These calculated values have been blurred a little, so none is exact

monoclinic HfO2 in P21/c, Ta_Hf–N_i pair by approximate hybrid DFT (HSE06) (remark: Ta_Hf–N_i can rearrange into a lower defect; N_i(-3) can rearrange into a lower defect; the host may rearrange around N_i(-3); N_i can rearrange into a lower defect) => binding energy E_b (Ta_Hf^{0} + N_i^{-3} -> (Ta_Hf–N_i)^{-3}, energy released on pairing) 0.08 eV
sapphire (Al2O3), O_i–O_i pair by approximate hybrid DFT (HSE06) (remark: O_i–O_i(-4) may not be converged) => binding energy E_b (O_i^{-2} + O_i^{-2} -> (O_i–O_i)^{-4}, energy released on pairing) 0.28 eV
4H-SiC in P63mc, Cl_C–Ga_Si pair by approximate hybrid DFT (HSE06) => binding energy E_b (Cl_C^{+3} + Ga_Si^{-1} -> (Cl_C–Ga_Si)^{+2}, energy released on pairing) 2.17 eV
ordered Hf0.5Zr0.5O2 in Pc, Al_Zr–Ti_Hf pair, ordered alloy phase by approximate hybrid DFT (HSE06) (remark: the host may rearrange around Al_Zr–Ti_Hf(+1)) => binding energy E_b (Al_Zr^{0} + Ti_Hf^{+1} -> (Al_Zr–Ti_Hf)^{+1}, energy released on pairing) 0.2 eV